Properties predicted by machine learning for known or invented materials:

- a-Sb<sub>22</sub>Se<sub>56</sub>Te<sub>22</sub>: ML-r2SCAN+rVV10 (remark: a learned potential made the glass) formation energy -0.04 eV per atom
- AgInGeS4 (I-4), Mg on In's site: ML-r2SCAN+rVV10 with HSE06 band edges (remark: further charges may be stable) (0/-) level relative to the valence band maximum 0.43 eV
- interface of Ge with ZnSSe (37.5% Se), (001) orientation, at the in-plane lattice constant of GaAs: ML-HSE06+SOC (remark: this method failed a lab check) ΔE<sub>v</sub> (Ge relative to ZnS<sub>0.625</sub>Se<sub>0.375</sub>) 1.71 eV
- K<sub>3</sub>LaAs<sub>2</sub> (Ibam, no. 72), antisite As on the La sublattice (AsLa): ML-HSE (remark: further charges may be stable) (0/-) level relative to the valence band maximum 1.24 eV
- ScHfZr (Cmcm, no. 63): ML-r²SCAN Drude plasma frequency 3.29 eV
- BaAs<sub>4</sub>O<sub>11</sub> (P-1, no. 2): ML-r²SCAN electron effective mass 0.50 m0
- Tl(0001) in contact with Sr-ended SrHfO<sub>3</sub>(101): ML-r2SCAN+rVV10 with HSE06 band edges Φ<sub>Bn</sub> 2.74 eV
- Ba<sub>2</sub>GeAs<sub>2</sub>PtSe<sub>3</sub> (Imm2, no. 44): ML-r²SCAN electron-phonon resistivity at 300 K 72 μΩ-cm
- MnSn<sub>3</sub>Ge<sub>2</sub> (P6<sub>3</sub>/mmc, no. 194), (10-13) facet: ML-r²SCAN surface energy per unit area 0.66 J/m²
- Ge0.9375Sn0.0625/Si0.03125Ge0.96875 on GaAs(001): ML-HSE06+SOC (remark: this method failed a lab check) ΔE<sub>v</sub> (Ge<sub>0.9375</sub>Sn<sub>0.0625</sub> relative to Si<sub>0.03125</sub>Ge<sub>0.96875</sub>) 0.16 eV
- TiCoSb(110) with a Pt(110) overlayer: ML-r2SCAN+rVV10 with HSE06 band edges (remark: this method failed a lab check) Φ<sub>Bn</sub> 0.68 eV
- Er<sub>2</sub>Fe<sub>3</sub>Al (R-3m, no. 166): ML-r²SCAN electron-phonon resistivity at 300 K 52 μΩ-cm